bcc tungsten(100)/cubic germanium(111) stack
functional: ML-r2SCAN+rVV10 with HSE06 band edges
remark: this method failed a lab check
n-type Schottky barrier height: 0.6 eV

monoclinic Ta₂Se₃(101̄)/monoclinic ScAl₃N₄(010) [wurtzite (11-20)] stack
functional: ML-r2SCAN+rVV10 with HSE06 band edges
remark: this method failed a lab check
n-type Schottky barrier height: 3.2 eV